PbLa2Cl2 [P-3m1] was studied in ML-HSEsol (remark: without LO-TO splitting), where its ω_max(Γ) equals 178 cm⁻¹.
orthorhombic Ta2Ti7Ga4Sb2Mo2 [Pmmm, No. 47] was studied in ML-r²SCAN, where its shear modulus G equals 72 GPa.
the InAsSb (12.5% Sb)/In0.25Al0.125Ga0.625As interface on a (110) MgS0.625Te0.375 substrate was studied in ML-HSE06 with spin–orbit coupling (remark: this method failed a lab check), where its ΔE_c (In0.25Al0.125Ga0.625As relative to InAs0.875Sb0.125) equals 0.16 eV.
amorphous Ge55Sb1Te40S4 was studied in ML-r²SCAN with HSE06's shift (remark: a learned potential made the glass; this method failed a lab check), where its predicted Tauc band gap equals 0.33 eV.
trigonal Sn2Ti9Si2C6 [P-3m1, No. 164] was studied in ML-r²SCAN, where its bulk modulus K equals 171 GPa.
Within ML-r²SCAN+rVV10 with HSE06 band edges, Pnnm PtO2(110) on Pnma GeSe(100), fit 2 is found to have a ΔE_v (PtO2 relative to GeSe) of -0.70 eV.
Within ML-r²SCAN, the (001) surface plane of monoclinic WYBO6 [P21, No. 4] is found to have an E_vac − E_VBM of 8.75 eV.
Within ML-r²SCAN+rVV10 with HSE06 band edges, rock-salt ThSe (100) on rhombohedral BiAlO3 (11-20) (remark: this method failed a lab check) is found to have a Schottky barrier Φ_n of 0.41 eV.
Within ML-r²SCAN+rVV10, monoclinic Ga8Zn4Te3SeS12 [P21, No. 4] is found to have an average lattice thermal conductivity κ_L at 300 K without isotope scattering (Boltzmann transport equation, r2SCAN) of 7.2 W/mK.
Within ML-HSE06+D3, monoclinic YNdCs2Te4 [P2/m, No. 10] is found to have a high-frequency dielectric constant of 5.71.
CaGa2(V2O7)2 [P-1] was studied in ML-HSE06, where its high-frequency dielectric constant equals 3.58.
triclinic CrGa3Ca4SiBO14 [P1, No. 1] was studied in ML-HSE06, where its high-frequency dielectric constant equals 3.16.
Within ML-r²SCAN, trigonal Cs2AlB2Ru2 [P-3m1, No. 164] is found to have an unscreened plasma frequency of 3.04 eV.
amorphous Si57Zn43 oxide was studied in ML-r²SCAN with HSE06's shift (remark: a learned potential made the glass; this method failed a lab check), where its predicted Tauc band gap equals 4.32 eV.
Within ML-r²SCAN, Ge25Te12N18 [Cmmm] is found to have a bulk modulus K of 47.1 GPa.
Within ML-r²SCAN, non-crystalline Al0.67La0.33O1.5 (remark: a learned potential made the glass) is found to have a formation energy of -3.33 eV atom⁻¹.